Fm-3m BaO(100)/F-43m CuCl(100) interface by ML-r²SCAN+rVV10 (remark: this method failed a lab check) → work of separation W_sep 0.94 J/m^2
Cm AlGa3N4(010) [wurtzite (11-20)]/Ia-3 Pr2O3(100) interface by ML-r²SCAN+rVV10 (remark: this method failed a lab check) → work of separation W_sep 1.33 J/m^2